# Approximate values from a learned model for materials that may not exist (not simulated directly)

- orthorhombic Zr3Ag4Si4(121) surface in Immm: ML-BEEF-vdW, on RPBE's structures E_ads(H) from BEEF-vdW -0.21 eV
- GaNiZn2 in F-43m, (110) surface: ML-r²SCAN r2SCAN-calculated adsorption energy E_ads for OH -0.24 eV
- tetragonal Na3In5Sn3Te9S2(110) surface in P42: an ML model of the study of adsorption in HSE06+D4 (starting from r2SCAN+rVV10's structures) energy of adsorption of CO from the D4-corrected HSE06 hybrid functional -0.29 eV
- MgIrBi in F-43m, (110) surface: ML-RPBE H adsorption energy (RPBE) -0.47 eV
- hexagonal TbPd6Ga4(20-21) surface in P-6m2: ML-r²SCAN DFT-r2SCAN adsorption energy of atomic carbon 2.93 eV
- hexagonal Ta2MnC(11-20) surface in P63/mmc: ML-RPBE H adsorption energy (RPBE) -0.96 eV
- monoclinic FeZn7(20-1) surface in Cm: ML-BEEF-vdW, on RPBE's structures E_ads(S) from BEEF-vdW -1.22 eV
- tetragonal MgPtNi2(112) surface in I4/mmm: an ML model of the study of adsorption in HSE06 (starting from r2SCAN's structures) HSE06-calculated fluorine adsorption energy ΔE_F -0.88 eV
- monoclinic Y2ScZrAs4(001) surface in P2/m: ML-r²SCAN DFT-r2SCAN adsorption energy of atomic fluorine -2.15 eV
- hexagonal O3Ti(20-21) surface in P63/mmc: ML-RPBE N adsorption energy (RPBE) 1.77 eV
- hexagonal LuFe6Ba6(0001) surface in P6/mmm: ML-r²SCAN DFT-r2SCAN adsorption energy of atomic sulfur -2.92 eV
- TaVGe in P4/nmm, (100) surface: ML-RPBE H adsorption energy (RPBE) -1.01 eV
- tetragonal Zn2AlGe2(110) surface in P4/mmm: ML-RPBE RPBE adsorption energy of CO -0.27 eV
- tetragonal PdPt2Cu3(112) surface in P4/mmm: an ML model of the study of adsorption in HSE06 (starting from r2SCAN's structures) E_ads of NH2 (HSE06) 0.02 eV
- tetragonal TaMo4C(103) surface in P4mm: ML-r²SCAN DFT-r2SCAN adsorption energy of atomic fluorine -2.10 eV
- cubic Nb6OsAl(210) surface in Pm-3: an ML model of the study of adsorption in HSE06+D4 (starting from r2SCAN's structures) energy of adsorption of CO from the D4-corrected HSE06 hybrid functional -3.02 eV
- monoclinic Ni3Pd7(011) surface in C2/m: ML-RPBE RPBE adsorption energy of CH3 0.77 eV
- TaBeB in C2/m, (001) surface: ML-RPBE N adsorption energy (RPBE) -2.05 eV
- orthorhombic Sc2Cr4Co3Te12(010) surface in Pmm2: ML-r²SCAN r2SCAN-calculated adsorption energy E_ads for OH -0.76 eV
- tetragonal Sr4Fe3Cu9Rh16(114) surface in I4/mmm: an ML model of the study of adsorption in HSE06+D4 (starting from r2SCAN's structures) N adsorption energy (HSE06+D4) -0.93 eV
- Mg3P2 in P42/nmc, (101) surface: ML-RPBE C adsorption energy (RPBE) 4.10 eV
- Ta4Cr3InB16 in P6/mmm, (11-22) surface: ML-r²SCAN DFT-r2SCAN adsorption energy of atomic fluorine -1.46 eV
- orthorhombic Hf2Zr6Sc3Si4N9(001) surface in Immm: an ML model of the study of adsorption in HSE06+D4 (starting from r2SCAN's structures) H adsorption energy (HSE06+D4) -0.17 eV
- orthorhombic AuCAs(131) surface in Cmcm: an ML model of the study of adsorption in HSE06 (starting from r2SCAN's structures) E_ads of OH (HSE06) 0.44 eV
- orthorhombic Pb3O2(001) surface in Pmmn: ML-r²SCAN DFT-r2SCAN adsorption energy of atomic fluorine -0.37 eV
- orthorhombic SrAuSn2(061) surface in Cmcm: an ML model of the study of adsorption in HSE06+D4 (starting from r2SCAN's structures) energy of adsorption of OH from the D4-corrected HSE06 hybrid functional -0.94 eV
- orthorhombic Y7Ga2Cu4Te4(010) surface in Imm2: an ML model of the study of adsorption in HSE06 (starting from r2SCAN+rVV10's structures) E_ads of CO (HSE06) -1.39 eV
- TiTa8V in R-3m, (11-23) surface: an ML model of the study of adsorption in HSE06 (starting from r2SCAN+rVV10's structures) HSE06-calculated chlorine adsorption energy ΔE_Cl -2.63 eV
- orthorhombic BiPrO3(001) surface in Pnma: ML-r²SCAN DFT-r2SCAN adsorption energy of atomic hydrogen 0.39 eV
- tetragonal Mn7AuN2(210) surface in P4/mmm: ML-BEEF-vdW, on RPBE's structures E_ads(H) from BEEF-vdW -0.39 eV
- tetragonal LiFe8Al7(112) surface in P4/mmm: an ML model of the study of adsorption in HSE06+D4 (starting from r2SCAN's structures) S adsorption energy (HSE06+D4) -2.38 eV
- trigonal PdMg4P7(10-10) surface in P-3m1: ML-RPBE H adsorption energy (RPBE) -0.24 eV